(110)-oriented PtRhIn2 surface [No. 225] by ML-r2SCAN meta-GGA -> E_vac − EF 4.65 eV
MgGa2TiN4 [No. 121], N vacancy migration, ion charge: -3, path: the easiest by ML-HSE06 on a learned potential's paths -> barrier height for migration 1.64 eV
VC(110) covered by Au(001) by ML-r2SCAN+rVV10 (remark: this method failed a lab check) -> W_sep 2.74 J/m²
LuYGaSbO7 [No. 15] by ML-r2SCAN meta-GGA -> ε_inf 3.97
Rb3CdBr2Cl3 [C2/m], (40-3) surface by ML-r2SCAN+rVV10 -> γ_surf 0.25 J/m²
La2BeSe4 [No. 227], La–Be antisite pair, charge: 0 by ML-r2SCAN+rVV10 -> defect formation energy E_form of a closely spaced antisite pair 1.82 eV
(101)-oriented NbBiO surface [No. 62] by ML-r2SCAN meta-GGA -> E_vac − EF 4.06 eV
CaNi2TeO6 [No. 15] by ML-HSE06 hybrid DFT -> ε_inf 3.66
Nb3Sr on amorphous HfO2 by ML-r2SCAN meta-GGA (remark: a learned potential made the glass; this method failed a lab check) -> effective metal work function 3.24 eV
P63/mmc Hf(10-10) on F-43m SiC(110) by ML-r2SCAN+rVV10 with HSE06 band edges (remark: this method failed a lab check) -> n-type Schottky barrier 0.47 eV
Te impurity in Ru at T = 600 K by ML-r2SCAN meta-GGA -> grain boundary segregation free energy -1.02 eV
Ca2MnSi2 [C2/m], (001) surface by ML-RPBE -> RPBE adsorption energy of HCOO -2.90 eV
amorphous SiO2/HfO2 gate stack with 75% Ac–25% Be oxide dipole layer by ML-r2SCAN meta-GGA (remark: a learned potential made the glass; this method failed a lab check; the HfO2 is largely crystalline) -> ΔVt -0.493 V
CoCuAgPt2 [No. 1] by ML-r2SCAN meta-GGA -> Drude plasma energy ħΩ_p 4.99 eV
amorphous Ge7Sb25Te21S47 (at.%) by an ML model of a learned potential -> volumetric mass density 4.32 g/cm^3
SrFe2TeO5 [P-1] by ML-r2SCAN+U -> estimated energy gap 1.97 eV
Sr2SnS4(100) with a BaTiF6(01-12) overlayer by ML-r2SCAN+rVV10 with HSE06 band edges -> valence band offset Ev(BaTiF6) − Ev(Sr2SnS4) -4.38 eV
amorphous Si54Y31Sr9Ti6 oxide by ML-r2SCAN with HSE06's shift (remark: a learned potential made the glass; this method failed a lab check) -> estimated Tauc optical gap 4.73 eV
BaO2(001) with a LiCl(100) overlayer by ML-r2SCAN+rVV10 with HSE06 band edges -> valence band offset Ev(LiCl) − Ev(BaO2) -1.71 eV
LiScGaAgF8 [P21/c] by ML-r2SCAN meta-GGA -> static dielectric constant ε0 7.9
Pd3B/InAlAs2(110) Schottky junction by ML-r2SCAN with HSE06 band edges (remark: this method failed a lab check) -> n-type Schottky barrier 0.62 eV
IrO2(110)/MoSi2N4 monolayer junction by ML-r2SCAN+rVV10 -> unrelaxed work of separation W_sep 0.51 J/m²
BaV2O2 [No. 141] by ML-HSE06, on the structure from r2SCAN+rVV10 -> high-frequency dielectric constant (HSE06) 7.48
Rh(111) on Al2O3(01−12) (corundum structure) by ML-r2SCAN+rVV10 with HSE06 band edges -> n-type Schottky barrier 4.49 eV
CaBaSe2F [No. 3] by ML-r2SCAN+rVV10 -> estimated energy gap 1.00 eV
amorphous Si0.49Y0.3Hf0.21O0.74N0.74 by ML-r2SCAN meta-GGA (remark: a learned potential made the glass) -> zero-frequency dielectric constant 14.6
LaPtZr [No. 189], Zr–Pt antisite pair, charge: 0 by ML-r2SCAN meta-GGA -> defect formation energy E_form of a closely spaced antisite pair 1.95 eV
ErH2 on F-terminated diamond(110) by ML-r2SCAN with HSE06 band edges (remark: this method failed a lab check; 4f levels left out) -> n-type Schottky barrier 0.66 eV
KI5 [P-1], (100) surface by ML-r2SCAN+rVV10 -> ionisation energy 6.24 eV
Ba2AuIn5 [No. 194] by ML-r2SCAN meta-GGA -> B0 40.1 GPa
(001)-oriented Ba2HfS4 surface [No. 139], from the bulk band edges by ML-HSE06 hybrid DFT -> ionisation energy 4.91 eV
Ni3Sn4/N-terminated diamond(001) Schottky junction by ML-r2SCAN with HSE06 band edges (remark: this method failed a lab check) -> n-type Schottky barrier 3.31 eV